Hg2BeTe3 in Cmc21, Li on Hg's site, in the growth that favours it most
functional: ML-r2SCAN+rVV10 with HSE06 band edges
remark: further charges may be stable
defect formation energy with EF halfway between the VBM and CBM: -0.10 eV

tetragonal WZrMgO₆ in No. 102, T = 300 K
functional: ML-r2SCAN
lattice contribution to thermal conductivity in the isotopically pure limit: 4.8 W/(m·K)

1L h-BN/NbN(100)
functional: ML-r2SCAN+rVV10
Wad (unrelaxed): 0.54 J/m2

cubic Fe₂₃Zr₆ in No. 225
functional: ML-PBEsol+SOC
resistivity ρ at 300 K: 58 uOhm cm

amorphous Si₂₄.₉Al₁₉.₆O₈.₃N₄₇.₂
functional: ML-r2SCAN
remark: a learned potential made the glass
zero-frequency dielectric constant: 9.3

rhombohedral carbon in No. 166, dilute solid solution of indium
functional: ML-r2SCAN+rVV10
enthalpy of solution from the pure element: 7.53 eV

CsAu(110) (Pm-3m)/ZrO₂(110) (P4₂/mnm) junction
functional: ML-r2SCAN+rVV10
remark: this method failed a lab check
separation work: 0.73 J/m2

amorphous Ga₁₅.₂Zr₁₄.₂Ti₄.₄Al₂.₅O₆₃.₇
functional: ML-r2SCAN
remark: a learned potential made the glass
zero-frequency dielectric constant: 17.4

Y2NiPdAl4 in Amm2
functional: ML-r2SCAN
formation energy per atom: -0.75 eV/atom

W2Fe6C in Pmmm, (010) surface
functional: ML-r2SCAN
electron work function: 4.44 eV

monoclinic Nd₂Te₄O₁₁ in No. 15, neodymium vacancy diffusion, ion charge: 3, path: the easiest
functional: ML-r2SCAN on a learned potential's paths
migration barrier: 2.16 eV

Sr0.5Pb0.5Zr0.75Ti0.25O3/AgTa0.5Nb0.5O3 on Sr0.5Pb0.5Zr0.75Ti0.25O3(001)
functional: an ML model of a dielectric-dependent hybrid+SOC
remark: this method failed a lab check
conduction-band offset (second layer minus the first layer): -0.98 eV

monoclinic ordered Mg₀.₇₅Zn₀.₂₅O in No. 8, nitrogen dopant on an oxygen site
functional: ML-HSE06
remark: further charges may be stable
(0/+) thermodynamic transition level above the valence band edge: 0.75 eV

R-3m Sb2Te3(0001) on P42/mnm TiO2(100)
functional: ML-r2SCAN+rVV10
remark: this method failed a lab check
separation work: 0.24 J/m2

amorphous Ga₂₂.₄Zr₇.₉P₅.₈O₆₃.₉
functional: ML-r2SCAN with HSE06's shift
remark: a learned potential made the glass; this method failed a lab check
estimated Tauc gap: 4.91 eV

monoclinic BiAgRbCs(0 2 1) slab in No. 11
functional: ML-r2SCAN+rVV10
ionisation energy: 2.17 eV

tetragonal IrZr₃SrBa in No. 123
functional: ML-r2SCAN
ωp: 2.57 eV

monoclinic NbBiBa₂O₆ in No. 14, lanthanum dopant on a barium site, at the defect's most favorable μ limit
functional: ML-r2SCAN with HSE06 band edges
remark: further charges may be stable
defect formation energy with EF halfway between the VBM and CBM: 0.17 eV

rhombohedral Tc₃CrBi₂BaKO₁₂ in No. 146, neutral chromium vacancy, chromium chemical potential at its upper limit
functional: ML-r2SCAN
ΔEf: 4.68 eV

RbB5O7(OH)2·H2O in P21/c, (11-1) surface, from the bulk band edges
functional: ML-HSE06
ionisation energy: 8.39 eV

Pm-3m PdCu3(110) on Fm-3m Li3Sb(111), fit 2
functional: ML-r2SCAN+rVV10 with HSE06 band edges
remark: this method failed a lab check
ΦBn: 0.65 eV

film of amorphous TaO₂.₁₄N₀.₂₄ on Si
functional: ML-r2SCAN with hybrid band edges
remark: a learned potential made the glass; this method failed a lab check
conduction band offset (insulator relative to the semiconductor): 0.48 eV

Zr3Os3BeGe2 in P-62m, (10-10) surface
functional: ML-r2SCAN
electron work function: 4.06 eV

Zn2In2RhVO9 in Cmcm
functional: ML-r2SCAN+U
shear modulus μ: 62 GPa

BeCd6In3Ag3TeSe12 in P-1
functional: ML-r2SCAN+rVV10, without spin-orbit coupling, averaged at 300 K, over all directions
mean hole effective mass mh*: 0.93 m0

orthorhombic IrNi₅Co₂ in No. 71
functional: ML-r2SCAN
formation energy per atom: 0.03 eV/atom

hexagonal Mo₆YGe₆ in No. 191, paired Ge-on-Mo and Mo-on-Ge antisites, charge: 0
functional: ML-r2SCAN
E_f (close antisite pair): 2.92 eV

K2IrCl5F in I4mm
functional: ML-r2SCAN+rVV10
mh: 3.07 m0

LiTh2S3 in P-3m1
functional: ML-PBEsol
estimated Eg: 0.00 eV

trigonal PuAg₂F₆ in No. 162
functional: ML-r2SCAN
conduction-band effective mass: 29 m0

Hf(0001) on top of zircon-structured YVO₄(110)
functional: ML-r2SCAN+rVV10 with HSE06 band edges
ΦBn: 0.33 eV

orthorhombic CdY₂Se₄ in No. 62
functional: ML-r2SCAN+rVV10
conduction-band effective mass: 0.66 m0